# Machine-learning estimates

Q: What does ML-r2SCAN+rVV10 give for a film of NiSi(111) on RbCl(100), fit 2 (remark: this method failed a lab check)?
A: The work of separation (WoS) is 0.48 J m⁻².

Task: estimate the ML-r2SCAN+rVV10 result for a film of NdCd(110) on RhTe(101̄0) (remark: this method failed a lab check).
Answer: work of separation (WoS) 2.21 J m⁻²

Task: estimate the ML-r2SCAN+rVV10 result for a film of GaGeTe(0001) on Si(111) (remark: this method failed a lab check).
Answer: work of separation (WoS) 0.72 J m⁻²

Q: What does ML-r2SCAN+rVV10 give for a film of Cu(111) on Hf₃Te₂(001) (remark: this method failed a lab check)?
A: The work of separation (WoS) is 0.97 J m⁻².

Task: estimate the ML-r2SCAN+rVV10 result for a film of Cs₂Se₃(110) on Mo₂N(101) (remark: this method failed a lab check).
Answer: work of separation (WoS) 2.21 J m⁻²

Task: estimate the ML-r2SCAN+rVV10 result for a film of V(111) on BaO₂(001) (remark: this method failed a lab check).
Answer: work of separation (WoS) 6.66 J m⁻²

Q: What does ML-r2SCAN+rVV10 give for a film of LaSeF(101̄0) on YGa₂(112̄0), fit 2 (remark: this method failed a lab check)?
A: The work of separation (WoS) is 0.88 J m⁻².

Q: What does ML-r2SCAN+rVV10 give for a film of InN(112̄0) on YCuS₂(100) (remark: this method failed a lab check)?
A: The work of separation (WoS) is 1.13 J m⁻².